Properties predicted by machine learning (not calculations):

When tetragonal Ti₄Pd₃ (space group I4/mmm) is calculated with ML-r²SCAN, the compression modulus is 158 GPa.

We ran ML-r2SCAN+rVV10 on R-3m Ba3As2O8(01-12) on I-4 ZnAl2Se4(100) (remark: this method failed a lab check) and found that its ideal work of separation (W_sep) is 0.35 J/m^2.

We ran an ML model of a dielectric-dependent hybrid + spin-orbit coupling on an Ag₀.₅K₀.₅SbO₃/AgTaO₃ heterostructure, strained to SrTiO₃ (001) (remark: this method failed a lab check) and found that its hole barrier from K₀.₅Ag₀.₅SbO₃ into AgTaO₃ is -0.12 eV.

When hexagonal Nb₅B₃ (space group P6₃/mmc) is calculated with ML-r²SCAN, the ωp is 3.23 eV.

When melt-quenched amorphous Al₂₃.₄Ge₁₄.₁Y₂.₈O₄₃.₅N₁₆.₁ is calculated with an ML model of a learned potential, the density is 3.60 g/cc.

When the (001) surface of tetragonal ZrTiBi (space group P4/nmm) is calculated with ML-r²SCAN, the work function is 3.34 eV.

When the (110) surface of monoclinic WGe₂O₆ (space group C2/c) (from the bulk band edges) is calculated with ML-HSE06, the ionization potential is 6.15 eV.

When Te and Sn on each other's sites in SnTe3 (space group P4/nmm) (charge: 0) is calculated with ML-r²SCAN, the total energy change on exchanging the positions of two nearby atoms is 0.45 eV.

We ran ML-r²SCAN on amorphous Co90Al10 (remark: a learned potential made the glass) and found that its energy of formation from the elements is 0.02 eV/atom.

When the interface between largely disordered HfNi and amorphous HfO₂ is calculated with ML-r²SCAN (remark: a learned potential made the glass), the rigid work of separation is 4.15 J/m^2.

When cubic SnSi₂N₄ (space group Fd3̄m) is calculated with ML-r²SCAN, the effective mass (holes) is 1.07 m_0.

We ran ML-r2SCAN+rVV10 on the (010) surface of orthorhombic Ba₃In₂P₄ (space group Pnnm) (from the bulk band edges) and found that its ionization potential is 2.62 eV.

We ran ML-r²SCAN on amorphous Sn53Ti24Zn19Sb4 oxide (remark: a learned potential made the glass) and found that its zero-frequency dielectric constant is 16.8.

We ran ML-r²SCAN on CuZn2InSe4 (space group Cm) (remark: without LO-TO splitting) and found that its highest-frequency Γ mode without LO–TO splitting is 233 cm-1.

When trigonal Cs₃Al₂AgMo₂O₁₁ (space group P3̄m1) is calculated with ML-HSE06, the high-frequency dielectric constant is 2.83.

We ran ML-r2SCAN+U on monoclinic Fe₂P₅O₁₆ (space group P2/c) and found that its ωp is 0.53 eV.

We ran ML-r²SCAN on Cu and Ti on each other's sites in TiCu7 (space group Fm-3m) (charge: 0) and found that its total energy change on exchanging the positions of two nearby atoms is 0.26 eV.

When an AlSb₀.₃₁₂₅As₀.₆₈₇₅/Cd₀.₃₇₅Mg₀.₆₂₅S₀.₁₂₅Se₀.₈₇₅ heterostructure, strained to GaSb (001) is calculated with ML-HSE06 + spin-orbit coupling (remark: this method failed a lab check), the hole barrier from AlAs₀.₆₈₇₅Sb₀.₃₁₂₅ into Cd₀.₃₇₅Mg₀.₆₂₅S₀.₁₂₅Se₀.₈₇₅ is 1.49 eV.

We ran ML-r²SCAN on orthorhombic MgTa₂O₆ (space group Pbcn) and found that its αV/3 at room temperature is 5.7 ppm/K.

When monoclinic Zn₄GaTa₃O₁₂ (space group P2₁/m) is calculated with ML-r²SCAN, the formation energy per atom is -2.35 eV/atom.

We ran ML-HSE06 on trigonal Ca₄Te₂As₄S₃ (space group P31m) and found that its estimated band gap is 0.77 eV.

We ran ML-r²SCAN on a film of ScCu₂Ga on AlGaN₂(101̄0) and found that its specific interfacial energy is 0.00 J/m^2.

We ran ML-r2SCAN with HSE06's shift on melt-quenched amorphous Si₂₆.₇Zr₄.₁Al₃O₆₆.₂ (remark: a learned potential made the glass; this method failed a lab check) and found that its estimated Tauc gap is 6.02 eV.

We ran ML-r²SCAN on Sc2PdSi (space group Amm2) and found that its ωp is 3.20 eV.